These calculated values have been blurred a little, so none is exact

Task: estimate the approximate r²SCAN result for Ag_i migration in Cu2O (Pn-3m) (cuprite, singly positive) (remark: The lowest form's or the saddle's largest moves, in the smaller cell and then in HSE06, add up to over 0.8 Å, so HSE06's value is less sure).
Answer: E_m (3D) 0.31 eV

Task: estimate the approximate HSE result for Be migration by the interstitial mechanism in ZnO (P63mc) (wurtzite, charge +2).
Answer: ΔE_m for migration in the (0 0 1) plane 0.65 eV

Q: What does approximate r²SCAN give for S migration by the interstitial mechanism in Ga2O3 (C2/m) (β-phase, charge 0)?
A: The E_m along [0 1 0] is 0.75 eV.

Task: estimate the approximate HSE result for Mn_i migration in SnO2 (P42/mnm) (rutile, doubly positive, unpaired electrons: 5).
Answer: E_m along [0 0 1] 0.1 eV

Task: estimate the approximate r²SCAN result for Br_i migration in TiO2 (P42/mnm) (rutile, singly positive).
Answer: E_m (3D) 0.89 eV

Q: What does approximate r²SCAN give for Cl migration by the vacancy mechanism in CaF2 (Fm-3m) (fluorite-type, on F's site, paired with a vacancy of F, charge +1)?
A: The E_m (3D) is 0.46 eV.

Q: What does approximate HSE give for Sb_i migration in La2O3 (P-3m1) (hexagonal, net charge +5)?
A: The ΔE_m for migration in the (0 0 1) plane is 2.2 eV.

Task: estimate the approximate r²SCAN result for Pt migration by the interstitial mechanism in InGaZnO4 (P2/m) (ordered crystalline, charge +2).
Answer: E_m along [0 1 0] 2.2 eV